Estimates from a network trained on simulations for known or invented materials (not simulated directly)

junction between Pb0.5Sr0.5SnO3 and LaY0.25Lu0.75O3 grown on SrTiO3(001) | an ML model of a dielectric-dependent hybrid + SOC (remark: this method failed a lab check) | CBM of LaLu0.75Y0.25O3 relative to Sr0.5Pb0.5SnO3 3.1 eV
junction between PbHfO3 and PbTi0.5Sn0.5O3 grown on CaTiO3(001) | an ML model of a dielectric-dependent hybrid + SOC (remark: this method failed a lab check) | CBM of PbSn0.5Ti0.5O3 relative to PbHfO3 0.1 eV
junction between CaTi0.5Sn0.5O3 and PbSnO3 grown on KTaO3(001) | an ML model of a dielectric-dependent hybrid + SOC (remark: this method failed a lab check) | CBM of PbSnO3 relative to CaSn0.5Ti0.5O3 -1.0 eV
junction between Ba0.5Ca0.5Zr0.75Hf0.25O3 and NaSbO3 grown on AgSbO3(001) | an ML model of a dielectric-dependent hybrid + SOC (remark: this method failed a lab check) | CBM of NaSbO3 relative to Ba0.5Ca0.5Zr0.75Hf0.25O3 -2.7 eV
junction between PbTiO3 and PbSnO3 grown on Ba0.5Ca0.5HfO3(001) | an ML model of a dielectric-dependent hybrid + SOC (remark: this method failed a lab check) | CBM of PbSnO3 relative to PbTiO3 0.2 eV
junction between PbTi0.5Hf0.5O3 and KTaO3 grown on K0.5Ag0.5NbO3(001) | an ML model of a dielectric-dependent hybrid + SOC (remark: this method failed a lab check) | CBM of KTaO3 relative to PbHf0.5Ti0.5O3 -0.4 eV
junction between SrZrO3 and PbHfO3 grown on SrTiO3(001) | an ML model of a dielectric-dependent hybrid + SOC (remark: this method failed a lab check) | CBM of PbHfO3 relative to SrZrO3 -1.5 eV
junction between β-Al0.75In0.5Ga0.75O3 and β-In0.25Al0.75GaO3 grown on β-Al0.5In0.5GaO3(001) | an ML model of a dielectric-dependent hybrid + SOC (remark: this method failed a lab check) | CBM of β-Al0.75In0.25GaO3 relative to β-Al0.75In0.5Ga0.75O3 0.3 eV
β-Ga2O3/β-Al0.75In0.5Ga0.75O3 on β-Al0.75Ga1.25O3(−201) | an ML model of a dielectric-dependent hybrid + SOC (remark: this method failed a lab check) | CBM of β-Al0.75In0.5Ga0.75O3 relative to β-Ga2O3 0.1 eV
junction between PbTi0.5Sn0.5O3 and PbSnO3 grown on SrHfO3(001) | an ML model of a dielectric-dependent hybrid + SOC (remark: this method failed a lab check) | CBM of PbSnO3 relative to PbSn0.5Ti0.5O3 -0.3 eV
K0.5Na0.5SbO3/PbTiO3 on NdGaO3(001) | an ML model of a dielectric-dependent hybrid + SOC (remark: this method failed a lab check) | CBM of PbTiO3 relative to K0.5Na0.5SbO3 1.6 eV
junction between Sr0.5Ba0.5TiO3 and YInO3 grown on NdScO3(001) | an ML model of a dielectric-dependent hybrid + SOC (remark: this method failed a lab check) | CBM of YInO3 relative to Ba0.5Sr0.5TiO3 1.3 eV
junction between PbGe0.75Hf0.25O3 and BaGe0.75Ti0.25O3 grown on Sr0.5Pb0.5Ti0.75Ge0.25O3(001) | an ML model of a dielectric-dependent hybrid + SOC (remark: this method failed a lab check) | CBM of BaTi0.25Ge0.75O3 relative to PbHf0.25Ge0.75O3 -0.4 eV
junction between CaZrO3 and ScAlO3 grown on La0.5Bi0.5Al0.25Sc0.75O3(001) | an ML model of a dielectric-dependent hybrid + SOC (remark: this method failed a lab check) | CBM of ScAlO3 relative to CaZrO3 0.5 eV
YAl0.5In0.5O3/BaSnO3 on GdScO3(001) | an ML model of a dielectric-dependent hybrid + SOC (remark: this method failed a lab check) | CBM of BaSnO3 relative to YAl0.5In0.5O3 -3.1 eV
β-Ga2O3/β-Al1.25Ga0.75O3 on β-Al1.25Ga0.75O3(−201) | an ML model of a dielectric-dependent hybrid + SOC (remark: this method failed a lab check) | CBM of β-Al1.25Ga0.75O3 relative to β-Ga2O3 1.1 eV
junction between Bi0.5Y0.5ScO3 and BaZrO3 grown on KTaO3(001) | an ML model of a dielectric-dependent hybrid + SOC (remark: this method failed a lab check) | CBM of BaZrO3 relative to Y0.5Bi0.5ScO3 -0.3 eV
junction between β-Al0.25In0.5Ga1.25O3 and β-Al0.75In0.5Ga0.75O3 grown on β-Al0.5In0.25Ga1.25O3(010) | an ML model of a dielectric-dependent hybrid + SOC (remark: this method failed a lab check) | CBM of β-Al0.75In0.5Ga0.75O3 relative to β-Al0.25In0.5Ga1.25O3 0.3 eV
AgNbO3/AgSbO3 on SrTiO3(001) | an ML model of a dielectric-dependent hybrid + SOC (remark: this method failed a lab check) | CBM of AgSbO3 relative to AgNbO3 -1.4 eV
junction between PbSnO3 and LaInO3 grown on LaYO3(001) | an ML model of a dielectric-dependent hybrid + SOC (remark: this method failed a lab check) | CBM of LaInO3 relative to PbSnO3 1.4 eV
junction between BiInO3 and CaTiO3 grown on PbHfO3(001) | an ML model of a dielectric-dependent hybrid + SOC (remark: this method failed a lab check) | CBM of CaTiO3 relative to BiInO3 -0.5 eV
NaTa0.25Sb0.75O3/CaTiO3 on SrTiO3(001) | an ML model of a dielectric-dependent hybrid + SOC (remark: this method failed a lab check) | CBM of CaTiO3 relative to NaTa0.25Sb0.75O3 0.3 eV
junction between PbTiO3 and Pb0.5Ba0.5TiO3 grown on SrSnO3(001) | an ML model of a dielectric-dependent hybrid + SOC (remark: this method failed a lab check) | CBM of Ba0.5Pb0.5TiO3 relative to PbTiO3 -0.1 eV
junction between β-Ga1.5Al0.5O3 and β-In0.25Al0.75GaO3 grown on β-In0.25Ga1.75O3(010) | an ML model of a dielectric-dependent hybrid + SOC (remark: this method failed a lab check) | CBM of β-Al0.75In0.25GaO3 relative to β-Al0.5Ga1.5O3 0.1 eV
KTa0.5Sb0.5O3/KTa0.5Nb0.5O3 on SrTiO3(001) | an ML model of a dielectric-dependent hybrid + SOC (remark: this method failed a lab check) | CBM of KTa0.5Nb0.5O3 relative to KTa0.5Sb0.5O3 -1.6 eV
junction between LaInO3 and KTaO3 grown on PbZr0.75Ti0.25O3(001) | an ML model of a dielectric-dependent hybrid + SOC (remark: this method failed a lab check) | CBM of KTaO3 relative to LaInO3 -1.3 eV
junction between β-Ga1.75Al0.25O3 and β-Ga2O3 grown on β-Lu2O3(001) | an ML model of a dielectric-dependent hybrid + SOC (remark: this method failed a lab check) | CBM of β-Ga2O3 relative to β-Al0.25Ga1.75O3 -0.2 eV
La0.5Y0.5ScO3/LaSc0.75Lu0.25O3 on KSbO3(001) | an ML model of a dielectric-dependent hybrid + SOC (remark: this method failed a lab check) | CBM of LaSc0.75Lu0.25O3 relative to La0.5Y0.5ScO3 0.0 eV
Sr0.5Pb0.5ZrO3/CaSnO3 on BaZrO3(001) | an ML model of a dielectric-dependent hybrid + SOC (remark: this method failed a lab check) | CBM of CaSnO3 relative to Sr0.5Pb0.5ZrO3 -1.7 eV
junction between PbTiO3 and KSbO3 grown on KNbO3(001) | an ML model of a dielectric-dependent hybrid + SOC (remark: this method failed a lab check) | CBM of KSbO3 relative to PbTiO3 -2.3 eV
junction between β-Ga1.25Al0.75O3 and β-In0.25Al0.75GaO3 grown on β-In0.25Ga1.75O3(010) | an ML model of a dielectric-dependent hybrid + SOC (remark: this method failed a lab check) | CBM of β-Al0.75In0.25GaO3 relative to β-Al0.75Ga1.25O3 -0.2 eV
junction between Ba0.5Sr0.5Hf0.25Ge0.75O3 and LaY0.25Al0.75O3 grown on PrScO3(001) | an ML model of a dielectric-dependent hybrid + SOC (remark: this method failed a lab check) | CBM of LaAl0.75Y0.25O3 relative to Ba0.5Sr0.5Hf0.25Ge0.75O3 2.4 eV